Surrogate-model predictions

When C on the N sublattice immediately neighbouring a single Cd atom replacing Al in wurtzite AlN is calculated with ML-predicted HSE06 (remark: shallow levels aren't counted), the transition level for +2/0 relative to the VBM is 1.18 eV.
When F in place of one P atom paired with a vacant P site in cubic GaP is calculated with ML-estimated HSE06 (remark: shallow levels aren't counted), the depth of the +3/+2 level below the CBM is 1.85 eV.
We ran ML-estimated r2SCAN on the B_W–V_W complex in bcc W and found that its kinetic barrier to long-range diffusion is 1.82 eV.
When the C_N-Ca_Ga complex in wurtzite GaN (space group P63mc) is calculated with ML-HSE06, the charge-conserving binding energy for C_N(+1) + Ca_Ga(+1) → C_N–Ca_Ga(+2) is 2.18 eV.
When C on O's site next to W on Hf's site in polar orthorhombic HfO2 is calculated with estimated HSE06, the binding energy of the pair in charge state -2 is 0.78 eV.
We ran estimated HSE06 on W occupying one In site with Ga occupying one Zn site as its nearest neighbour in crystalline InGaZnO4, with Ga and Zn ordered in rows and found that its reaction energy gain for Ga_Zn(+1) + W_In(+2) → Ga_Zn–W_In(+3) is -0.62 eV.
When a vacancy of Al next to interstitial O in corundum (Al2O3) is calculated with surrogate HSE06, the binding energy (Fermi level at the valence band's top) is 1.6 eV.
When the nearest-neighbour configuration of the Ti-on-Si substitution and Sn at a site normally held by Si in beta-Si3N4 (space group P63/m) is calculated with estimated HSE06 (remark: shallow levels aren't counted), the ε(0/-1) above the valence band maximum is 3.57 eV.